Machine-learning estimates, not calculations

formula  case  method  binding energy (positive if they attract) (Sn_Ga(+1) + Li_i(+1) + 2 e⁻ → Sn_Ga–Li_i(0)) [eV]
zinc blende gallium arsenide  complex formed by a Sn-on-Ga substitution and a Li interstitial (Sn_Ga–Li_i)  ML-HSE06 hybrid DFT  -0.05